Estimated by a model fitted to DFT

Crystal; Symmetry; Case; Method; Migration barrier [eV]
HfO2 (hafnium(IV) oxide); No. 29; interstitial Ag (Ag(i)) diffusion, polar orthorhombic, q = +2; ML-hybrid DFT (HSE06); 1.88